Rough figures, taken from calculations and perturbed at random

formula, case, functional, remark, binding energy for all-neutral constituents [eV]
α-quartz SiO2, C on Si's site next to Hf on Si's site, approximate HSE06, C_Si–Hf_Si can rearrange into a lower defect, 0.73